Compound  Space group  Theory  Modulus of hydrostatic compression [GPa]
Ag3 La4  No. 148  ML-r2SCAN  42